Compound	Symmetry	System	Functional	Remark	Result
BaN7Si4Y	P6_3mc, no. 186	neutral Y vacancy defect (Vac_Y), Y-rich limit	ML-DFT (r2SCAN)	-	formation energy 11.93 eV
YGaS3O12	R3	C on O's site	ML-r2SCAN with HSE06 band edges	further charges may be stable	transition level above valence band (0/-1) 4.24 eV
Cs4Mg4O18TeZn9	P-1, no. 2	-	ML-DFT (r2SCAN)	-	electron effective mass 0.40 electron masses
cubic AlAs(110) covered by scheelite-type SrZnF4(001)	-	-	ML-r2SCAN+rVV10 with HSE06 band edges	-	valence offset (film less substrate) -5.31 eV
CrMoO16S4	P2_1/m, no. 11	-	ML-r2SCAN+U	-	formation energy -1.62 eV per atom
In2TeS4	Pmma	Te migration by the vacancy mechanism, charge: 2, path: the easiest	ML-HSE06 on a learned potential's paths	-	migration barrier 1.25 eV
InxGa1−xAs (x = 0.375)/Hg0.125Cd0.8125Mg0.0625Se heterojunction grown on In0.375Ga0.625As(001)	-	-	ML-HSE06 with spin–orbit coupling	this method failed a lab check	electron barrier from the first layer into the second -0.19 eV
amorphous Ti0.52Sc0.29Ge0.19O1.86	-	-	ML-r2SCAN+rVV10	a learned potential made the glass	density 3.99 g/cm³
amorphous Si0.61La0.21Ta0.16Sc0.02O1.96	-	-	ML-hybrid DFT (HSE06)	a learned potential made the glass	estimated gap with tail states 5.45 eV
monolayer MoS2 on ZrSiS	-	-	ML-r2SCAN+rVV10 with HSE06 band edges	this method failed a lab check	electron barrier 0.74 eV
Bi2CdS4	C2/m	-	ML-r2SCAN+rVV10	-	shear modulus 17.3 GPa
SrZr0.25Sn0.75O3/YScO3 on LaLuO3(001)	-	-	an ML model of a dielectric-dependent hybrid with spin–orbit coupling	this method failed a lab check	electron barrier from the first layer into the second 1.79 eV